Estimates for ideal, clean interfaces

With ML-estimated r2SCAN+rVV10, we obtain for hexagonal Hf$_{5}$Ge$_{3}$(10$\bar{1}$1) on a cubic Li$_{2}$Te(111) substrate (remark: this method failed a lab check: work of separation) a work per unit area to separate the interface into two free surfaces of 1 J/m2.
With ML-estimated r2SCAN+rVV10, we obtain for FeB-type TiB(001) on a cubic V$_{3}$Si(110) substrate a work per unit area to separate the interface into two free surfaces of 5.7 J/m2.
Calculations on Ir(111) on SnO2(101) (rutile structure) with ML-estimated r2SCAN+rVV10 (remark: this method failed a lab check: a work of adhesion's change between two substrates) yield a reversible work per unit area to separate the interface into two free surfaces of 2 J/m2.
With ML-estimated r2SCAN+rVV10, we obtain for cubic YIr$_{2}$(110) on a tetragonal WSi$_{2}$(101) substrate a work per unit area to separate the interface into two free surfaces of 4.3 J/m2.